Estimates, from a fitted model

For each compound: ML-estimated Debye temperature [kelvin]; ML-estimated formation energy [eV/atom]; ML-estimated thermal conductivity k [W/(m K)]
NbCo<sub>3</sub> = 460 -0.15 43.3
Mn<sub>2</sub>SrBi<sub>2</sub> = 190 -0.38 3.30
SrPt2Y2 = 190 -1.0 16.5
Eu<sub>3</sub>Fe<sub>4</sub>Ge<sub>3</sub>Se<sub>12</sub>S = 210 -0.9 1.01
tetragonal Au<sub>5</sub>SiB<sub>2</sub> (I4/mcm) = 180 0.10 22.4
Fe<sub>2.92</sub>Ge<sub>0.51</sub>Sn<sub>0.51</sub>Te<sub>2</sub> = 210 -0.14 3.75
PdReP = 290 -0.35 10.2
C<sub>4</sub>Pt<sub>2</sub>Sc<sub>8</sub> = 400 -0.9 5.7
PrGaIr = 200 -0.76 9.0
TaCoSi = 480 -0.67 9.1
LaTmAl<sub>2</sub>Cu<sub>5</sub> = 290 -0.34 19.1
ErSi<sub>3</sub> = 410 -0.42 22.0
cubic Ba<sub>8</sub>As<sub>16</sub>Ge<sub>30</sub> (Pm-3n) = 250 -0.41 1.73
LaPt<sub>2</sub>Se<sub>2</sub> = 200 -1.1 8.4
Cs<sub>4</sub>Ge<sub>23</sub> = 240 -0.10 5.7
SiW<sub>3</sub> = 440 -0.13 35.0
Ca<sub>2</sub>MnIrO<sub>6</sub> = 460 -2.3 3.00
cubic TiRu<sub>4</sub>Ta<sub>12</sub> (Im-3) = 310 -0.28 19.3
Co<sub>2</sub>Mn<sub>3</sub>Pt<sub>3</sub> = 340 -0.35 37.9
Zr<sub>3</sub>GeC<sub>2</sub> = 560 -1.0 27.0
Ba<sub>0.85</sub>Zn<sub>3.68</sub>Cd<sub>0.32</sub>As<sub>12</sub> = 260 -0.28 1.17
Cs<sub>3</sub>ZrSb<sub>5</sub> = 140 -0.60 0.66
Al<sub>8</sub>Rh<sub>17</sub>Cr<sub>17</sub>Cu<sub>8</sub>Si<sub>17</sub>Ni<sub>33</sub> = 410 -0.46 4.48
Er<sub>4</sub>Ru<sub>2</sub>In<sub>0.98</sub>Ge<sub>3.96</sub>Si<sub>0.04</sub> = 270 -0.79 3.82
TlSiNi<sub>5</sub> = 330 -0.22 22.6
HoVGe5 = 360 -0.38 13.0
SeGeP = 220 -0.27 3.87
Nd<sub>5</sub>Hf<sub>2</sub>Co<sub>3</sub>W<sub>4</sub> = 200 -0.05 3.26
CuCo2Se4 = 250 -0.38 3.75
Ba<sub>0.04</sub>La<sub>0.96</sub>Pd<sub>2</sub>Te<sub>2</sub> = 190 -1.0 7.4
Sr<sub>2</sub>CuTe<sub>0.44</sub>W<sub>0.56</sub>O<sub>6</sub> = 390 -2.4 2.13
Sb<sub>8</sub>Rh<sub>3</sub>Pt = 280 -0.43 3.95